formula, symmetry, theory, predicted VBM–CBM gap [eV]
MoMg3N4, "Pmn21, No. 31", an ML model of an optimally tuned hybrid with spin-orbit coupling, 4.76
Ra3BaTe3Se, "I4mm, No. 107", ML-DFT-HSE06, 2.42
CH, R-3m, ML-DFT-HSE06, 4.64
CrBaF5, "P212121, No. 19", ML-DFT-HSE06, 5.82
C22H24La2O16, "P-1, No. 2", ML-G0W0 with spin-orbit coupling, 6.35
ZnK2Cl2F2, "I4/mmm, No. 139", ML-DFT-HSE06, 5.96
RbAsCl6, "F-43m, No. 216", ML-DFT-HSE06, 1.86
CdB3SiP5, "P21, No. 4", ML-DD-RSH-CAM with spin-orbit coupling, 1.48
PtZr7O16, P1, ML-DFT-HSE06, 3.84
Si6Ge2TeSe3S12, P-1, ML-DFT-HSE06, 2.74
AlNa6As3, "P63/m, No. 176", ML-DD-r2SCANH, 1.62
Sn2ReRbCsI9, "Cmm2, No. 35", ML-DFT-HSE06, 0.99
Y7Na9I29Cl, "C2/m, No. 12", ML-G0W0 with spin-orbit coupling, 4.59
MnMg3O4, "C2/m, No. 12", ML-DFT-HSE06, 4.00
AcSeO, "Pnma, No. 62", ML-G0W0 with spin-orbit coupling, 2.22
Ba9Ta3GeSbIrF45, R-3, ML-DFT-HSE06, 4.09
PdK3Te4F3, "R3, No. 146", ML-DFT-HSE06, 1.22
BaCa3Se4, R-3m, ML-DFT-HSE06, 2.72
Hg3Bi2Se6, C2, ML-G0W0 with spin-orbit coupling, 1.31
BiMgO2F, P4mm, ML-DFT-HSE06, 3.38
TaUBa4N6, "Cmce, No. 64", ML-DFT-HSE06, 1.83
Mo2La6TeO18, "Pc, No. 7", ML-DFT-HSE06, 4.08
WGaSrO6, "P312, No. 149", ML-DFT-HSE06, 0.00
ordered K0.5Li1.5SnF6, "R-3c, No. 167", ML-GW (G0W0@r2SCAN), 10.38